These calculated values have been blurred a little, so none is exact

monoclinic HfO2, Zr on the Hf site paired with Zr on the Hf site
functional: approximate hybrid DFT (HSE06)
binding energy for Fermi level in the middle of the gap (energy cost of separating the pair): -0.17 eV